# Properties predicted by machine learning

We ran ML-DFT-HSE06 on a-GeAsSe (atomic ratio Ge:As:Se = 31:16:53) (remark: a learned potential made the glass) and found that its predicted gap without tail states is 1.98 eV. We ran ML-r2SCAN+rVV10 with HSE06 band edges on F-43m SiGe(110) on Cmce Bi2TeO6(010) and found that its valence offset (film less substrate) is 2.31 eV.